Estimates, from a fitted model

compound | ML-estimated band-gap energy [eV]
Ba2RbCu3S5 0.71
KSnP 1.06
Cs2PbF2.6Cl3.4 3.29
AgMg2GaS4 3.23
Cs2Sc2SnS6 2.33
Br2Cl3Na3Ni 2.77
SrSc2Ti3O10 3.25
Ba4Ti0.15Ge2.85S9Cl2 2.60
Sr3PN 1.31
Rb3TbCl6 6.39
AlH5CBr0.7N2Cl2.3 4.85
In2Te4O11 3.74
NaFe2BiO5 1.79
Rb3Ru2F9 2.10
SrCd2Cl6 5.62
rhombohedral Mg0.4512Nb0.6768Se2 (#160) 0.69
BOBr0.4I0.6 4.64
Sr3F3BiS0.6O2.4 2.60
FeSb(TeO3)3 2.61
Hf0.15Ti0.85Se2 0.08
Cr0.3Ga0.7CuO2 2.73
Ba2Al0.7Y0.3InTe5 1.37
Rb0.99K0.01Cr5S8 1.09
Ba2YAl0.5In0.5Se5 2.42